Neural-network predictions for known or invented materials:

* monoclinic Ir4Si5(001)/hexagonal CuAlO2(10-10): ML-r²SCAN+rVV10 (remark: this method failed a lab check) separation work 1.55 J/m^2